Crystal	Symmetry	System	Functional	Remark	Result
CaMn2O4	P-6	Ca and Mn on each other's sites, charge: 0	ML-r2SCAN	-	energy to exchange two nearby atoms 2.43 eV
ordered Sr0.25Ca0.75Nb2O6	P-1, #2	-	ML-r2SCAN+rVV10	-	shear modulus 58 GPa
Si2Sn7	Immm	(100) surface	ML-r2SCAN	-	surface energy 0.52 J/m2
a-GeO2–La2O3–TiO2–Al2O3 (61.5 mol% GeO2, 16.6 mol% La2O3, 20.1 mol% TiO2, 1.8 mol% Al2O3)	-	-	ML-r2SCAN	a learned potential made the glass	predicted gap with tail states 3.56 eV
1L WSSe (S side down) on an Au(100) electrode	-	-	ML-r2SCAN+rVV10 with HSE06 band edges	this method failed a lab check	electron barrier 0.66 eV
BaHgSe2	Pmc2_1, #26	holmium incorporated on the barium sublattice	ML-HSE06	further charges may be stable; 4f levels left out	transition level above valence band (+1/0) 1.48 eV
a-TiO2–Ta2O5–Nb2O5 (83.7 mol% TiO2, 12.8 mol% Ta2O5, 3.5 mol% Nb2O5)	-	-	ML-r2SCAN	a learned potential made the glass	static dielectric constant 27.8
Al3C3Sc	P6_3/mmc, #194	copper incorporated on the scandium sublattice, in the growth that favours it most	ML-r2SCAN with HSE06 band edges	further charges may be stable	formation energy with Fermi level in mid gap 2.60 eV
TeO2(101) with a Fe(110) overlayer	-	-	ML-r2SCAN+rVV10	this method failed a lab check	work of separation 2.05 J/m²
Ba2Sc2Te5	Cmcm	-	ML-r2SCAN	-	bulk modulus 37.1 GPa
Cu (copper)	-	dilute limit of La doping	ML-r2SCAN	-	heat of solution from its element 2.32 eV
ordered BeGe0.5Sn0.5As2	I-4, #82	-	ML-r2SCAN+rVV10	-	shear modulus 52 GPa
Lu2S3 (lutetium(III) sulfide)	Pbca, #61	-	ML-HSE06	-	electronic permittivity 6.00
Au4InSb3Sr2	P-4m2, #115	-	ML-r2SCAN	-	predicted band gap 0.00 eV
a-S70Ge18As12	-	-	ML-r2SCAN+D3	a learned potential made the glass	formation energy -0.16 eV/atom
Y2O2(CN2)	P-3m1	(0001) surface, from the bulk band edges	ML-r2SCAN	-	ionization energy 6.16 eV
amorphous Al74La20Se6 oxide	-	-	an ML model of a learned potential	-	density 3.89 g/cm³
BaCa7Hg7TeO32	C2/m	-	ML-r2SCAN	-	mean electron effective mass 0.99 m_e
BaCe2O6	P312, #149	-	ML-r2SCAN	-	hole mass 3.8 m_e
KCl(110) with a Sb(0001) overlayer	-	-	ML-r2SCAN+rVV10 with HSE06 band edges	-	electron barrier 3.51 eV
Fe2MgO8Zn4	Cc, #9	-	ML-r2SCAN+U	-	predicted band gap 2.27 eV
Mo in Pd at 700 K	-	-	ML-r2SCAN	-	free energy of segregation to grain boundaries -0.17 eV
AcF3 (actinium trifluoride)	Pnma, #62	hafnium incorporated on the actinium sublattice	ML-HSE06	further charges may be stable	transition level above valence band (+1/0) 7.84 eV
Ti5Al2C3(0001) grown on InSbS3(001)	-	-	ML-r2SCAN+rVV10	this method failed a lab check	work of separation 3.46 J/m²